Estimates, from a fitted model

For each compound: ML-estimated highest optical phonon frequency [meV]; ML-estimated bulk modulus [gigapascals]; ML-estimated volume per atom V₀ [Å³/atom]
LiY3Ag2S6: 43.1 62 21.3
monoclinic Sn<sub>3</sub>PS<sub>5</sub>F (P2<sub>1</sub>/c): 72.7 20.7 24.0
Zn<sub>13</sub>CoB<sub>7</sub>Pd<sub>10</sub>: 73.6 155 12.48
ScSO4: 146 70 12.48
HgNb<sub>6</sub>Ca<sub>3</sub>Ba<sub>9</sub>O<sub>28</sub>: 102 122 14.75
CoMn<sub>3</sub>Rb<sub>2</sub>O<sub>8</sub>: 85.5 71 14.02
K2SmCl5: 31.0 19.7 28.6
YbGa2Si2: 44.7 71 20.0
NdFe3(BiO3)4: 81.8 104 13.43
K<sub>2</sub>Mg<sub>0.95</sub>Sr<sub>0.05</sub>Cl<sub>4</sub>: 38.3 23.4 27.2
TmSbO4: 96.9 166 12.36
monoclinic KSe<sub>4</sub>S (P2<sub>1</sub>/c): 46.9 13.9 29.0
RbB<sub>8</sub>: 146 136 10.54
ZnBr: 33.6 18.8 27.4
Fe<sub>2</sub>O<sub>6</sub>Se: 108 122 11.48
GdPr<sub>3</sub>B<sub>4</sub>O<sub>12</sub>: 157 139 11.95
orthorhombic K<sub>3</sub>AsS<sub>4</sub> (Cmc2<sub>1</sub>): 53.9 18.5 28.0
AgScH4 (I41/a): 207 69 9.24
SrV<sub>3</sub>O: 51.9 116 15.25
Al<sub>4</sub>Gd<sub>0.16</sub>Bi<sub>1.84</sub>O<sub>9</sub>: 116 120 11.79
Cs<sub>2</sub>Sb<sub>3</sub>: 24.0 12.3 45.7
Sc<sub>8</sub>S: 39.9 65 23.0
DyCuO<sub>2</sub>: 84.0 128 15.47
Sc13Ge4: 33.0 73 21.5
Fe<sub>2</sub>BaTe<sub>3</sub>: 30.2 27.1 29.0
CaIr<sub>0.71</sub>Ti<sub>0.29</sub>O<sub>3</sub>: 89.8 171 11.51
CuIn5O8: 81.9 165 12.71
Mo<sub>4</sub>Ag<sub>2</sub>Zr<sub>2</sub>P<sub>4</sub>O<sub>23</sub>: 142 112 13.00
tetragonal Tl<sub>2</sub>SeBr<sub>6</sub> (P4/mnc): 27.3 19.0 31.4
ordered In<sub>0.875</sub>Al<sub>0.125</sub>Sb: 36.0 48.2 33.4
CdSeS<sub>3</sub>: 50.9 32.9 23.4
CoMnNd<sub>2</sub>O<sub>6</sub>: 77.7 166 11.47